Surrogate-model predictions

Crystal, System, Theory, Migration barrier [eV]
SiC, "Ni_C bound to a nearest-neighbour C vacancy in charge state -2, 4H", ML-r2SCAN, 4.07